Formula & Space group & Method & Formation energy with spin-orbit coupling [eV/atom] \\
\hline
GaPt$_{2}$BaGe & #11 & ML-r2SCAN+rVV10 & -0.82 \\
CsLi2ThTlF10 & P21/m & ML-r²SCAN & -3.28 \\
InIrNb & #62 & ML-r²SCAN & -0.34 \\
SrPdTa2 & R-3m & ML-r²SCAN & -0.01 \\
Sn$_{3}$CuNa & #107 & ML-r²SCAN & -0.05 \\
Hf$_{9}$Ni$_{2}$Ag$_{3}$Sb$_{3}$Pt & #139 & ML-r2SCAN+rVV10 & -0.44 \\
Sn$_{4}$Hf$_{2}$Sb$_{2}$As$_{2}$Se$_{9}$ & #10 & ML-r2SCAN+rVV10 & -0.64 \\
Cu$_{10}$Tl$_{3}$Si$_{2}$F$_{5}$ & #59 & ML-r2SCAN+rVV10 & -0.83 \\